At the ML-r²SCAN shifted to the HSE06 gap + spin-orbit coupling level, rhombohedral AuNdO$_{2}$ (space group R$\bar{3}$m) shows an α$_{direct}$ at λ = 589 nm of 0 per μm. According to ML-r²SCAN+rVV10 shifted to the HSE06 gap, BaPS2 (space group C2) has an α$_{direct}$ at λ = 589 nm of 0 per μm. At the ML-r²SCAN+rVV10 shifted to the HSE06 gap level, monoclinic LiBrF$_{6}$ (space group C2/m) shows an α$_{direct}$ at λ = 589 nm of 0 per μm. According to ML-r²SCAN shifted to the HSE06 gap, orthorhombic CuTmEuS$_{3}$ (space group Cmcm) has an α$_{direct}$ at λ = 589 nm of 8 per μm. At the ML-r²SCAN shifted to the HSE06 gap level, tetragonal HgMg$_{17}$Hf$_{3}$N$_{16}$ (space group I$\bar{4}$) shows an α$_{direct}$ at λ = 589 nm of 0 per μm. At the ML-r²SCAN+rVV10 shifted to the HSE06 gap level, triclinic P$_{16}$H$_{12}$FIO$_{2}$S (space group P$\bar{1}$) shows an α$_{direct}$ at λ = 589 nm of 0 per μm. At the ML-r²SCAN+U shifted to the HSE06 gap level, triclinic MnYGeO$_{5}$ (space group P$\bar{1}$) shows an α$_{direct}$ at λ = 589 nm of 0 per μm. According to ML-r²SCAN+U shifted to the HSE06 gap, triclinic FeV$_{6}$Be$_{2}$Ca$_{2}$SrSe$_{24}$ (space group P$\bar{1}$) has an α$_{direct}$ at λ = 589 nm of 16 per μm. At the ML-r²SCAN+rVV10 shifted to the HSE06 gap level, orthorhombic ZnSb$_{7}$Te$_{2}$Cl$_{21}$ (space group Pmc2$_{1}$) shows an α$_{direct}$ at λ = 589 nm of 0 per μm. According to ML-r²SCAN+rVV10 shifted to the HSE06 gap, monoclinic C$_{11}$H$_{10}$ClNO$_{2}$ (space group P2$_{1}$) has an α$_{direct}$ at λ = 589 nm of 0 per μm. According to ML-r²SCAN+rVV10 shifted to the HSE06 gap, orthorhombic InOF (space group Pmn2$_{1}$) has an α$_{direct}$ at λ = 589 nm of 0 per μm. At the ML-r²SCAN+U shifted to the HSE06 gap level, triclinic WCrSbO$_{6}$ (space group P$\bar{1}$) shows an α$_{direct}$ at λ = 589 nm of 0 per μm. According to ML-r²SCAN shifted to the HSE06 gap, rhombohedral AlTl$_{2}$RbF$_{6}$ (space group R$\bar{3}$m) has an α$_{direct}$ at λ = 589 nm of 0 per μm. According to ML-r²SCAN shifted to the HSE06 gap, Na4MgHgF8 (space group F-43m) has an α$_{direct}$ at λ = 589 nm of 0 per μm. At the ML-r²SCAN+U shifted to the HSE06 gap level, orthorhombic Ge$_{2}$CoO$_{4}$ (space group Pnma) shows an α$_{direct}$ at λ = 589 nm of 0 per μm. According to ML-r²SCAN+rVV10 shifted to the HSE06 gap, monoclinic C$_{4}$H$_{12}$Br$_{4}$O$_{6}$ (space group C2/c) has an α$_{direct}$ at λ = 589 nm of 0 per μm. At the ML-r²SCAN shifted to the HSE06 gap + spin-orbit coupling level, InBi3Se3S3 (space group C2221) shows an α$_{direct}$ at λ = 589 nm of 29 per μm. According to ML-r²SCAN shifted to the HSE06 gap, CsTlSbF5 (space group Cmcm) has an α$_{direct}$ at λ = 589 nm of 0 per μm. At the ML-r²SCAN+U shifted to the HSE06 gap level, HgTa2O6 (space group P-1) shows an α$_{direct}$ at λ = 589 nm of 0 per μm. According to ML-r²SCAN+rVV10 shifted to the HSE06 gap, Na3PaSe4 (space group P2) has an α$_{direct}$ at λ = 589 nm of 0 per μm. At the ML-r²SCAN shifted to the HSE06 gap level, tetragonal Y$_{2}$GdO$_{4}$Cl (space group P4/mmm) shows an α$_{direct}$ at λ = 589 nm of 0 per μm. At the ML-r²SCAN shifted to the HSE06 gap level, LaSc(BO3)2 (space group P21) shows an α$_{direct}$ at λ = 589 nm of 0 per μm. At the ML-r²SCAN+rVV10 shifted to the HSE06 gap level, monoclinic Sc$_{2}$BiRb$_{3}$Se$_{6}$ (space group C2/m) shows an α$_{direct}$ at λ = 589 nm of 0 per μm. At the ML-r²SCAN+rVV10 shifted to the HSE06 gap level, SrIn2AsP (space group P63mc) shows an α$_{direct}$ at λ = 589 nm of 8 per μm.